Values estimated by a neural network (not first-principles results).

We ran ML-DD-RSH-CAM on the $\mathrm{Mo_{V}}$ defect in BeO$_6$V$_2$ in Pbcn (remark: further charges may be stable) and found that its (0/+1) CTL above the VBM is 2.39 eV.
We ran ML-r2SCAN+rVV10 with HSE06 band edges on the $\mathrm{V_{S}}$ defect in AgBaHS in P4/nmm (remark: further charges may be stable) and found that its (0/+1) CTL above the VBM is 0.85 eV.
When the $\mathrm{Ir_{P}}$ defect in HfP$_2$Sr in I$\bar{4}$2d is calculated with ML-r2SCAN with HSE06 band edges (remark: further charges may be stable), the (0/+1) CTL above the VBM is 0.61 eV.
When Fe on La's site in La2ScGaO6 in P21/c is calculated with ML-r2SCAN with HSE06 band edges (remark: further charges may be stable), the (0/+1) CTL above the VBM is 1.19 eV.
When the $\mathrm{Co_{In}}$ defect in ordered In$_{1.75}$Ga$_{0.25}$O$_3$ in C2/c is calculated with ML-HSE06 (remark: further charges may be stable), the (0/+1) CTL above the VBM is 0.58 eV.
When the $\mathrm{Nb_{Hf}}$ defect in Hf$_3$Lu$_4$O$_{12}$ in P$\bar{1}$ is calculated with ML-r2SCAN with HSE06 band edges (remark: further charges may be stable), the (0/+1) CTL above the VBM is 3.98 eV.
When the $\mathrm{Ga_{i}}$ defect in GaLi$_3$P$_2$ in Ibam is calculated with ML-r2SCAN+rVV10 with HSE06 band edges (remark: further charges may be stable), the (0/+1) CTL above the VBM is 1.53 eV.
When Ca on Ba's site in Ba2VN3 in Cmce is calculated with ML-r2SCAN with HSE06 band edges (remark: further charges may be stable), the (0/+1) CTL above the VBM is 0.03 eV.
We ran ML-HSE06 on the $\mathrm{Tb_{Ba}}$ defect in Ba$_3$NSb in P6$_3$/mmc (remark: further charges may be stable; 4f levels left out) and found that its (0/+1) CTL above the VBM is 1.43 eV.
We ran ML-DD-RSH-CAM on the $\mathrm{H_{i}}$ defect in Be$_2$GeO$_4$ in I$\bar{4}$2d (remark: further charges may be stable) and found that its (0/+1) CTL above the VBM is 6.33 eV.
We ran ML-HSE06 on Zr on Bi's site in Bi6SeO12 in R-3 (remark: further charges may be stable) and found that its (0/+1) CTL above the VBM is 2.31 eV.
We ran ML-HSE06 on the $\mathrm{Mo_{V}}$ defect in aluminum orthovanadate (AlVO$_4$) in P$\bar{1}$ (remark: further charges may be stable) and found that its (0/+1) CTL above the VBM is 3.66 eV.
We ran ML-HSE06 on the $\mathrm{Hf_{i}}$ defect in HfPdSe$_2$ in P2$_1$/c (remark: further charges may be stable) and found that its (0/+1) CTL above the VBM is 0.91 eV.
When F on O's site in Ba3ZnPtO6 in R-3c is calculated with ML-HSE06 (remark: further charges may be stable), the (0/+1) CTL above the VBM is 2.13 eV.
We ran ML-HSE06 on Cu on P's site in FePTe in P21/c (remark: further charges may be stable) and found that its (0/+1) CTL above the VBM is 0.24 eV.
When As on Sn's site in MgSnAs2 in I-42d is calculated with ML-r2SCAN with HSE06 band edges (remark: further charges may be stable), the (0/+1) CTL above the VBM is 0.97 eV.
We ran ML-HSE06 on the $\mathrm{Zr_{Y}}$ defect in BiTe$_3$Y in P2$_1$/m (remark: further charges may be stable) and found that its (0/+1) CTL above the VBM is 1.14 eV.
We ran ML-r2SCAN+rVV10 with HSE06 band edges on the $\mathrm{N_{As}}$ defect in As$_2$BaGe$_2$ in P4$_2$mc (remark: further charges may be stable) and found that its (0/+1) CTL above the VBM is 0.01 eV.
We ran ML-HSE06 on interstitial H in Bi2O2Se in C2/c (remark: further charges may be stable) and found that its (0/+1) CTL above the VBM is 1.64 eV.
We ran ML-r2SCAN with HSE06 band edges on F on O's site in In6TeO12 in R-3 (remark: further charges may be stable) and found that its (0/+1) CTL above the VBM is 2.87 eV.
We ran ML-DD-RSH-CAM on the $\mathrm{Sc_{i}}$ defect in MoN$_4$Sc$_2$ in Fd$\bar{3}$m (remark: further charges may be stable) and found that its (0/+1) CTL above the VBM is 1.55 eV.
We ran ML-HSE06 on the $\mathrm{O_{i}}$ defect in As$_2$PtSi$_3$ in P1 (remark: further charges may be stable) and found that its (0/+1) CTL above the VBM is 0.11 eV.
When interstitial Se in Bi2Ge4Se7 in R-3m is calculated with ML-HSE06 (remark: further charges may be stable), the (0/+1) CTL above the VBM is 0.18 eV.
When the $\mathrm{Br_{Se}}$ defect in hafnium triselenide (HfSe$_3$) in P2$_1$/m is calculated with ML-r2SCAN+rVV10 with HSE06 band edges (remark: further charges may be stable), the (0/+1) CTL above the VBM is 0.91 eV.
When I on Te's site in BaTe in Fm-3m is calculated with ML-DD-RSH-CAM (remark: further charges may be stable), the (0/+1) CTL above the VBM is 2.70 eV.
When the $\mathrm{Al_{Zn}}$ defect in ordered Cd$_{0.5}$Zn$_{0.5}$Se in Cm is calculated with ML-r2SCAN+rVV10 with HSE06 band edges (remark: further charges may be stable), the (0/+1) CTL above the VBM is 1.82 eV.
We ran ML-HSE06 on the $\mathrm{N_{Sc}}$ defect in Al$_6$N$_7$Sc in P6$_3$ (remark: further charges may be stable) and found that its (0/+1) CTL above the VBM is 2.16 eV.
We ran ML-DD-RSH-CAM on the $\mathrm{V_{O}}$ defect in sodium orthotantalate (Na$_3$TaO$_4$) in Pnma (remark: further charges may be stable) and found that its (0/+1) CTL above the VBM is 5.15 eV.
We ran ML-DD-RSH-CAM on the $\mathrm{Pr_{Ca}}$ defect in calcium sulphate (CaSO$_4$) in Cmcm (remark: further charges may be stable; 4f levels left out) and found that its (0/+1) CTL above the VBM is 7.75 eV.
When a vanadium antisite on the magnesium site in BaMg$_7$O$_{18}$V$_4$ in I$\bar{4}$ is calculated with ML-r2SCAN with HSE06 band edges (remark: further charges may be stable), the (0/+1) CTL above the VBM is 3.66 eV.
We ran ML-r2SCAN with HSE06 band edges on the $\mathrm{In_{Zn}}$ defect in ordered Cd$_{0.125}$Zn$_{0.875}$Se in F$\bar{4}$3m (remark: further charges may be stable) and found that its (0/+1) CTL above the VBM is 2.16 eV.
We ran ML-DD-RSH-CAM on the $\mathrm{V_{Br}}$ defect in ordered MgBr$_{0.5}$Cl$_{1.5}$ in R$\bar{3}$m (remark: further charges may be stable) and found that its (0/+1) CTL above the VBM is 5.69 eV.